The (100) facet of Hf₂GeO₆ in Ibam was studied in ML-r2SCAN+rVV10, where its ionization energy equals 7.54 eV. Within ML-r²SCAN, La2O2(CN2) in Cmce is found to have an electronic permittivity by r2SCAN of 4.12. monolayer BiOI on Mg(10-10) was studied in ML-r2SCAN+rVV10 with HSE06 band edges (remark: this method failed a lab check), where its electron barrier equals -0.68 eV. Rh₂Au₅Ag₄ in P-3 was studied in ML-r²SCAN, where its shear modulus equals 34.2 GPa. Within ML-r²SCAN, Sn₃Co₆Fe₇Ge₄ in C2/m is found to have an estimated band gap of 0.00 eV. Ac₂Te₃ in P-3m1 was studied in ML-vdW-DF-cx, where its estimated band gap equals 1.45 eV. C incorporated on the O sublattice (C_{O}) in HfO₂ (hafnium oxide) in Pnma was studied in ML-HSE06 (remark: further charges may be stable), where its transition level above valence band (+1/0) equals 2.66 eV. Within ML-r2SCAN with HSE06 band edges, the InAlAs₂(001)–Hf₅Ge₃ interface (remark: this method failed a lab check) is found to have an electron barrier of 0.57 eV.